Estimates, from a fitted model

Columns: ML-estimated bandgap [electronvolts]; ML-estimated melting temperature [K]
AlSb0.9As0.1 (F-43m), 1.60, 1300
Yb7RbS11, 2.00, 1800
Gd2Ta3FeO12, 3.15, 1900
Cu2.3Ag0.7PS4, 2.41, 1100
RbAlCuF6, 4.15, 1100
N0.8C1.2, 4.59, 570
Hg7.5As4Cl5.85S0.15, 1.86, 590
Si0.68Sn0.32, 0.80, 1100
Na3AlO3, 4.65, 1400
Fe0.57Mn0.43Al2Se4, 2.24, 1400
HfS1.36Te0.64, 0.91, 1700
Ca2Co2Se2O3, 1.10, 1500
AgAl0.9Ga0.1Te2, 2.10, 1100
Ba3Mn2O7, 1.67, 1800
KPr0.3Lu0.7Se2, 3.04, 1700
Sn32Te21Pt6 (P31m), 0.23, 880